LiLa3SiS7 (P63), neutral S vacancy, S-rich by ML-HSE06 hybrid DFT => defect formation energy 3.25 eV